Q: What does ML-HSE06 hybrid DFT give for Zn16GeSi7O32 (Cm)?
A: The predicted band gap is 4.43 eV.

Q: What does ML-r2SCAN with HSE06 band edges give for C on O's site in Lu2Ti4O11 (C2/c) (in the growth that favours it most) (remark: further charges may be stable)?
A: The formation energy with Fermi level in mid gap is 2.58 eV.